Machine-learning estimates, not calculations

Q: What does ML-predicted r2SCAN+rVV10 give for a film of tetragonal CuGaSe₂(110) on rhombohedral SmSI(0001)?
A: The interface separation energy is 0.2 J/m^2.

Q: What does ML-predicted r2SCAN+rVV10 give for a film of cubic BaS(100) on wurtz-stannite Cu₂MgSiS₄(010)?
A: The interface separation energy is 0.5 J/m^2.

Task: estimate the ML-predicted r2SCAN+rVV10 result for a film of cubic LuPd(110) on hexagonal Ti(10-11).
Answer: interface separation energy 3 J/m^2

Task: estimate the ML-predicted r2SCAN+rVV10 result for a film of α-ZnAl₂S₄(110) on tetragonal PtS(101).
Answer: interface separation energy 1.1 J/m^2

Q: What does ML-predicted r2SCAN+rVV10 give for a film of D88 Ti₅Si₃(0001) on cubic Si(111) (remark: this method failed a lab check: work of separation)?
A: The interface separation energy is 3.4 J/m^2.

Q: What does ML-predicted r2SCAN+rVV10 give for Fm-3m Au(111) on Cmc21 Bi2GeO5(100) (remark: this method failed a lab check: work of separation)?
A: The interface separation energy is 0.7 J/m^2.

Task: estimate the ML-predicted r2SCAN+rVV10 result for a film of fcc Cu(110) on cubic K₂Pt(111) (remark: this method failed a lab check: work of separation).
Answer: interface separation energy 1.5 J/m^2

Task: estimate the ML-predicted r2SCAN+rVV10 result for P4/mmm TaRu(101) on P4/mmm FeNi(001).
Answer: interface separation energy 5.1 J/m^2

Q: What does ML-predicted r2SCAN+rVV10 give for a film of cubic HoTl(100) on hexagonal WSe₂(0001) (remark: this method failed a lab check: work of separation)?
A: The interface separation energy is 1.3 J/m^2.

Task: estimate the ML-predicted r2SCAN+rVV10 result for a film of olivine-type Ca₂GeO₄(100) on cubic CaO(100).
Answer: interface separation energy 1 J/m^2

Task: estimate the ML-predicted r2SCAN+rVV10 result for Pnma Nb2C(100) on P42/nmc HfO2(001) (remark: this method failed a lab check: work of separation).
Answer: interface separation energy 2.2 J/m^2

Q: What does ML-predicted r2SCAN+rVV10 give for a film of fcc Co(111) on tetragonal SrWO₄(001) (remark: this method failed a lab check: work of separation)?
A: The interface separation energy is 0.9 J/m^2.